Estimates from a network trained on simulations for known or invented materials (not simulated directly):

According to ML-r2SCAN+rVV10 with HSE06 band edges, a WTe2(001) contact to Dy2O3(110) (remark: this method failed a lab check; 4f levels left out) has a Schottky barrier Φn of 3.76 eV.
At the ML-r2SCAN+rVV10 with HSE06 band edges level, an Au(111) contact to Na3PaF8(001) (remark: this method failed a lab check) shows a Schottky barrier Φn of 3.12 eV.
According to ML-r2SCAN+rVV10 with HSE06 band edges, a Nb3Pt(100) contact to ZnAl2O4(100) (remark: this method failed a lab check) has a Schottky barrier Φn of 1.99 eV.
According to ML-r2SCAN+rVV10 with HSE06 band edges, a Ta4AlC3(0001) contact to LaCuOSe(101) (remark: this method failed a lab check) has a Schottky barrier Φn of 1.18 eV.
According to ML-r2SCAN+rVV10 with HSE06 band edges, a CoPt(100) contact to tetragonal HfO2(001) (remark: this method failed a lab check) has a Schottky barrier Φn of 1.81 eV.
At the ML-r2SCAN+rVV10 with HSE06 band edges level, a NbPd3(001) contact to ScNiBi(100) (remark: this method failed a lab check) shows a Schottky barrier Φn of 0.25 eV.
According to ML-r2SCAN+rVV10 with HSE06 band edges, a Pd2Si(10-10) contact to rhombohedral MoS2(0001) (remark: this method failed a lab check) has a Schottky barrier Φn of 0.49 eV.
At the ML-r2SCAN+rVV10 with HSE06 band edges level, P63/mcm Mn5Ge3(0001) on P-4m2 AlInP2(112) [zincblende (110)] (remark: this method failed a lab check) shows a Schottky barrier Φn of 1.02 eV.
At the ML-r2SCAN+rVV10 with HSE06 band edges level, an Al(111) contact to MnTiO3(01-12) (remark: this method failed a lab check) shows a Schottky barrier Φn of 0.92 eV.
At the ML-r2SCAN+rVV10 with HSE06 band edges level, a Ti3InN(100) contact to BaGeF6(11-20) (remark: this method failed a lab check) shows a Schottky barrier Φn of 1.16 eV.
According to ML-r2SCAN+rVV10 with HSE06 band edges, Cmcm YGe3(010) on P-4m2 InGaP2(100) [zincblende (110)], fit 3 (remark: this method failed a lab check) has a Schottky barrier Φn of 1.01 eV.
At the ML-r2SCAN+rVV10 with HSE06 band edges level, an YGe3(010) contact to ZrSe3(001) (remark: this method failed a lab check) shows a Schottky barrier Φn of 0.07 eV.
At the ML-r2SCAN+rVV10 with HSE06 band edges level, P63/mmc Ti(0001) on P-3m1 MgBe2N2(10-11) (remark: this method failed a lab check) shows a Schottky barrier Φn of 2.60 eV.
According to ML-r2SCAN+rVV10 with HSE06 band edges, a FeRh(100) contact to Ba2CaWO6(001) (remark: this method failed a lab check) has a Schottky barrier Φn of 0.87 eV.
According to ML-r2SCAN+rVV10 with HSE06 band edges, an Au(110) contact to MgF2(110) (remark: this method failed a lab check) has a Schottky barrier Φn of 3.19 eV.
At the ML-r2SCAN+rVV10 with HSE06 band edges level, a Pd5B2(100) contact to Bi2Te3(0001), lattice match 2 (remark: this method failed a lab check) shows a Schottky barrier Φn of -0.62 eV.
At the ML-r2SCAN+rVV10 with HSE06 band edges level, P-6m2 TaN(10-10) on Pnma P2O5(100) (remark: this method failed a lab check) shows a Schottky barrier Φn of 1.96 eV.
At the ML-r2SCAN+rVV10 with HSE06 band edges level, a Hf5Ge3(10-10) contact to Cu2ZnSiS4(110) (remark: this method failed a lab check) shows a Schottky barrier Φn of 1.26 eV.
At the ML-r2SCAN+rVV10 with HSE06 band edges level, a ScB12(111) contact to AlN(10-10) (remark: this method failed a lab check) shows a Schottky barrier Φn of 2.57 eV.
According to ML-r2SCAN+rVV10 with HSE06 band edges, a Ta2Se3(10-1) contact to Mg2Ge(111) (remark: this method failed a lab check) has a Schottky barrier Φn of 0.53 eV.
At the ML-r2SCAN+rVV10 with HSE06 band edges level, an YGe3(010) contact to HfO2(001) (Pbca) (remark: this method failed a lab check) shows a Schottky barrier Φn of 1.03 eV.
At the ML-r2SCAN+rVV10 with HSE06 band edges level, a Bi3Se4(0001) contact to BaF2(110) (remark: this method failed a lab check) shows a Schottky barrier Φn of 5.02 eV.
According to ML-r2SCAN+rVV10 with HSE06 band edges, an Al(110) contact to Th3Sb4(110) (remark: this method failed a lab check) has a Schottky barrier Φn of -0.20 eV.
According to ML-r2SCAN+rVV10 with HSE06 band edges, a ZrRu(111) contact to Si2N2O(010), lattice match 2 (remark: this method failed a lab check) has a Schottky barrier Φn of 3.58 eV.